Values estimated by a neural network for materials that may not exist:

Calculations on monoclinic CoPt2GeSb in P21/m with ML-r2SCAN yield a root mean square (RMS) electron velocity on the Fermi surface of 4.32 ×10⁵ m/s. Calculations on orthorhombic Ta4Co5Si2Ge2P2Pd5 in Imm2 with ML-r2SCAN yield a root mean square (RMS) electron velocity on the Fermi surface of 2.39 ×10⁵ m/s.